Approximate values from a learned model for known or invented materials (not calculations).

SrSi on AlGaN2(0001) was studied in ML-r2SCAN, where its interface energy equals 1.01 J/m². the Zn/CdTe(110) contact was studied in ML-r2SCAN, where its interface energy equals 0.52 J/m². the Pt3Si/CdS(000-1) contact was studied in ML-r2SCAN, where its interface energy equals 0.94 J/m². the La3Sn7/4H-SiC(000-1) contact was studied in ML-r2SCAN, where its interface energy equals 1.52 J/m². OsO2 on GaN(000-1) was studied in ML-r2SCAN, where its interface energy equals -1.13 J/m². the Hf5Si3/InGaP2(110) contact was studied in ML-r2SCAN, where its interface energy equals 0.24 J/m². the Y2Au/α-Ga2O3(11-20) contact was studied in ML-r2SCAN, where its interface energy equals -6.05 J/m². the Ta3Sn/InAs(110) contact was studied in ML-r2SCAN, where its interface energy equals 0.70 J/m². the TiB2/α-Ga2O3(11-20) contact was studied in ML-r2SCAN, where its interface energy equals -1.43 J/m². Within ML-r2SCAN, the Nb3Au2/GaN(000-1) contact is found to have an interface energy of 1.02 J/m². the GdSi2/InGaP2(001) contact was studied in ML-r2SCAN, where its interface energy equals -0.58 J/m². Within ML-r2SCAN, the YC2/In2AsP(001) contact is found to have an interface energy of -0.40 J/m².